Q: What does ML-r²SCAN+rVV10 give for Pd(111) on NbO(110) (niobium monoxide structure) (remark: this method failed a lab check)?
A: The reversible work per unit area to separate the interface into two free surfaces is 3.63 J m-2.

Q: What does ML-r²SCAN+rVV10 give for Cu(111) on SiO2(001) (α-cristobalite structure) (remark: this method failed a lab check)?
A: The reversible work per unit area to separate the interface into two free surfaces is 1.62 J m-2.

Task: estimate the ML-r²SCAN+rVV10 result for Fe(110)/Ti-terminated Ti2AlN(0001) (211 MAX type) (remark: this method failed a lab check).
Answer: reversible work per unit area to separate the interface into two free surfaces 5.16 J m-2

Q: What does ML-r²SCAN+rVV10 give for Pt(001)/N-terminated Ta2N(−12−11) (ε-Fe2N type) (remark: this method failed a lab check)?
A: The reversible work per unit area to separate the interface into two free surfaces is 4.56 J m-2.

Q: What does ML-r²SCAN+rVV10 give for Fe(110)/BaSO4(001) (baryte type) (remark: this method failed a lab check)?
A: The reversible work per unit area to separate the interface into two free surfaces is 0.59 J m-2.

Task: estimate the ML-r²SCAN+rVV10 result for CuAu(101)/AlN(11−20) (wurtzite type) (remark: this method failed a lab check).
Answer: reversible work per unit area to separate the interface into two free surfaces 1.62 J m-2

Q: What does ML-r²SCAN+rVV10 give for Pb(111)/Y2SiO5(−111) (X2 oxyorthosilicate type) (remark: this method failed a lab check)?
A: The reversible work per unit area to separate the interface into two free surfaces is 0.55 J m-2.

Task: estimate the ML-r²SCAN+rVV10 result for Pb(111)/Ta-terminated Ta2B(001) (CuAl2 type) (remark: this method failed a lab check).
Answer: reversible work per unit area to separate the interface into two free surfaces 2.56 J m-2

Task: estimate the ML-r²SCAN+rVV10 result for Ru(0001)/MoSi2(101) (molybdenum disilicide type) (remark: this method failed a lab check).
Answer: reversible work per unit area to separate the interface into two free surfaces 4.70 J m-2

Q: What does ML-r²SCAN+rVV10 give for K(110) on Al2O3(01−12) (corundum structure) (remark: this method failed a lab check)?
A: The reversible work per unit area to separate the interface into two free surfaces is 0.57 J m-2.

Task: estimate the ML-r²SCAN+rVV10 result for Hf(0001) on CaWO4(001) (scheelite structure) (remark: this method failed a lab check).
Answer: reversible work per unit area to separate the interface into two free surfaces 2.30 J m-2

Q: What does ML-r²SCAN+rVV10 give for Ba(110)/NaCl(110) (rock salt type) (remark: this method failed a lab check)?
A: The reversible work per unit area to separate the interface into two free surfaces is 0.44 J m-2.

Task: estimate the ML-r²SCAN+rVV10 result for CoAl(110)/YB2(10−11) (aluminium diboride type) (remark: this method failed a lab check).
Answer: reversible work per unit area to separate the interface into two free surfaces 2.99 J m-2

Task: estimate the ML-r²SCAN+rVV10 result for Cu(111)/MgF2(101) (rutile type) (remark: this method failed a lab check).
Answer: reversible work per unit area to separate the interface into two free surfaces 0.49 J m-2

Q: What does ML-r²SCAN+rVV10 give for Mg(0001)/K-terminated KMgF3(001) (cubic perovskite type) (remark: this method failed a lab check)?
A: The reversible work per unit area to separate the interface into two free surfaces is 0.21 J m-2.

Task: estimate the ML-r²SCAN+rVV10 result for TiAl(101)/C(110) (diamond structure) (remark: this method failed a lab check).
Answer: reversible work per unit area to separate the interface into two free surfaces 5.09 J m-2